Estimated by a model fitted to DFT

With surrogate HSE06, we obtain for the Al_Si substitutional defect next to the Mn interstitial in 4H-SiC [P63mc] a binding energy (positive if they attract) (Fermi level at the conduction band's bottom) of 0.29 eV.
Calculations on F replacing an O atom paired with an extra, interstitial Fe atom in cubic Y2O3 [Ia-3] with surrogate HSE06 yield a charge-conserving binding energy for F_O(+1) + Fe_i(+1) → F_O–Fe_i(+2) of -0.26 eV.
Calculations on a nearest-neighbor pair of an extra, interstitial fluorine atom and tellurium replacing a nitrogen atom in wurtzite GaN [P63mc] with ML-predicted HSE06 yield a charge-neutral pair binding energy of 3.4 eV.
Calculations on the N_O-Fe_i complex in α-Al2O3 [R-3c] with estimated HSE06 yield a E_B (neutral) of 3.12 eV.
Calculations on Na on the Ga sublattice and P at a site normally held by Ga side by side in monoclinic Ga2O3 with ML-HSE06 yield a binding energy with the Fermi level at the host's own trapped hole's level of 0.49 eV.
Calculations on O at a site normally held by Si next to an empty Si lattice site in zinc-blende SiGe (an ordered alloy) with ML-estimated HSE06 yield an association energy for O_Si(0) + v_Si(-2) → O_Si–v_Si(-2) of 1.21 eV.
Calculations on a nearest-neighbor pair of a zirconium atom occupying a zinc site and yttrium at a zinc site in cubic ZnSe with ML-estimated HSE06 yield a fixed-charge binding energy (q = +3) of -0.6 eV.
With ML-predicted HSE06, we obtain for one Be atom in place of a host In atom directly beside one Zr atom in place of a host In atom in crystalline InGaZnO4, with Ga and Zn ordered in rows a pair binding energy (Be_In(0) + Zr_In(+1) → Be_In–Zr_In(+1)) of 0.18 eV.
With ML-predicted HSE06, we obtain for the Cl_O-Cu_i complex in monoclinic ZrO2 a binding energy (positive if they attract) (between neutral defects) of 1.08 eV.
Calculations on Sn on the Zn sublattice in the first coordination shell of substitutional Be on the Zn site in zincite (ZnO) with ML-predicted HSE06 yield a charge-conserving binding energy for Be_Zn(0) + Sn_Zn(+2) → Be_Zn–Sn_Zn(+2) of 0.18 eV.
Calculations on a H_i interstitial beside a Be_i interstitial in β-Si3N4 with surrogate HSE06 yield a binding energy (Fermi level at the conduction band's bottom) of 0.05 eV.
Calculations on a complex of an interstitial C atom and substitutional La on the In site at nearest-neighbour separation in bixbyite In2O3 with estimated HSE06 yield a stabilization energy of the pair in La_In(0) + C_i(0) → La_In–C_i(0) of 0.34 eV.